ML estimates for possibly hypothetical materials (not calculations)

ML-r2SCAN+rVV10 predicts that AgCuS(001)/AlAs(111)B, coincidence cell 3 (remark: this method failed a lab check) has a work of separation W_sep of 1.3 J m⁻².
ML-r2SCAN+rVV10 predicts that Sr₂Ru₃O₁₀(100)/RuSb₂(110) (remark: this method failed a lab check) has a work of separation W_sep of 1.2 J m⁻².